Calculated results with some random noise added

When the nearest-neighbour pair of Mg at a site normally held by Al and the Ge-on-Al substitution in α-Al2O3 [R-3c] is calculated with approximate HSE06, the transition level above valence band (0/-2) is 6.64 eV.
We ran approximate HSE06 on a complex of B substituting for Ga and Cd in place of one Ga atom in wurtzite GaN [P63mc] and found that its ε(0/-1) − E_V is 0.8 eV.
We ran approximate HSE06 on an empty Ge lattice site and C at a site normally held by Ge side by side in diamond-cubic Ge [Fd-3m] and found that its -1/-2 ionization level above the VBM is -0.07 eV.
We ran approximate HSE06 on Mg on Sn's site in rutile SnO2 (remark: the host may rearrange around Mg_Sn(+1)) and found that its (+1/0) level measured from the valence band maximum is 0.31 eV.
We ran approximate HSE06 on C on the O site in baddeleyite (ZrO2) (remark: the host may rearrange around C_O(+4)) and found that its transition level above valence band (+4/+3) is 2.54 eV.
When an oxygen vacancy beside scandium on the hafnium site in HfZrO4 [Pc] (an ordered alloy) is calculated with approximate HSE06, the position of the -2/-3 level above the VBM is 5.1 eV.
We ran approximate HSE06 on C on O's site next to La on Hf's site in monoclinic HfO2 and found that its transition level above valence band (-1/-2) is 4 eV.
When the first-neighbour pair formed by Ge on the Al sublattice and one Y atom in place of a host Al atom in wurtzite AlN is calculated with approximate HSE06 (remark: the host may rearrange around Ge_Al–Y_Al(-1)), the energy of the +1/-1 transition above the valence band top is 4.76 eV.
When the Sb_Si-V_Si complex in diamond cubic Si is calculated with approximate HSE06, the E(+1/0) − E_VBM is 0.26 eV.
We ran approximate HSE06 on a single O atom replacing C directly beside one As atom in place of a host C atom in C [Fd-3m] and found that its +2/+1 level relative to the VBM is -0.29 eV.
We ran approximate HSE06 on B at a Si site paired with Si in place of one Hf atom in HfSiO4 [I41/amd] and found that its ε(-1/-2) referenced to the valence band edge is 5.96 eV.
We ran approximate HSE06 on a single Hf atom replacing Si as a nearest neighbour of a single F interstitial in alpha-quartz SiO2 [P3221] (remark: the host may rearrange around Hf_Si–F_i(0); Hf_Si–F_i can rearrange into a lower defect) and found that its transition level for 0/-1 relative to the VBM is 1.7 eV.
When Ca at an Y site in cubic Y2O3 [Ia-3] is calculated with approximate HSE06 (remark: the host may rearrange around Ca_Y(+1)), the position of the +1/0 level above the VBM is 0.39 eV.
When the V_O defect with a vacancy on the O sublattice as its nearest neighbour in bromellite (BeO) is calculated with approximate HSE06, the ε(-1/-2) above the valence band maximum is 7.96 eV.
When an extra, interstitial O atom beside Ga substituting for Zn in InGaZnO4 [P2/m] (an ordered alloy) is calculated with approximate HSE06, the E(+1/-1) − E_VBM is 2.2 eV.
When Re on the W sublattice adjacent to the Cl-on-S substitution in 2H-WS2 is calculated with approximate HSE06 (remark: at or just beyond a band edge in HSE06), the transition level above valence band (+2/+1) is 0.09 eV.
We ran approximate HSE06 on the nearest-neighbour pair of the La monovacancy and the V_O defect in hexagonal La2O3 [P-3m1] and found that its ε(-2/-3) − E_V is 5.74 eV.
We ran approximate HSE06 on a single H interstitial immediately neighbouring one C atom in an interstitial position in 4H-SiC and found that its thermodynamic charge transition level (0/-1) from the valence band is 2.74 eV.
We ran approximate HSE06 on one Zn atom in place of a host Cu atom with one Na atom in place of a host Cu atom as its nearest neighbour in cuprite Cu2O and found that its position of the +1/0 level above the VBM is 1.16 eV.
We ran approximate HSE06 on S on O's site next to Zr on Ga's site in β-Ga2O3 (remark: S_O–Zr_Ga(+5) may not be converged; the host may rearrange around S_O–Zr_Ga(+5)) and found that its transition level for +5/+3 relative to the VBM is 0.35 eV.
When a C_O substitution paired with substitutional Si on the In sublattice in bixbyite In2O3 [Ia-3] is calculated with approximate HSE06 (remark: C_O–Si_In(+4) has rearranged away from the named sites; C_O–Si_In(+3) has rearranged away from the named sites), the transition level above valence band (+4/+3) is 2.21 eV.
When C occupying one Si site as a nearest neighbour of Ge on the Si sublattice in β-Si3N4 is calculated with approximate HSE06, the transition level above valence band (+1/0) is 0.97 eV.
When a complex of a Na atom occupying a Ca site and a H interstitial in fluorite CaF2 is calculated with approximate HSE06, the thermodynamic charge transition level (+1/0) from the valence band is 0.7 eV.
When the Si_B-Si_B complex in cubic BAs is calculated with approximate HSE06, the (+1/0) level measured from the valence band maximum is 1.54 eV.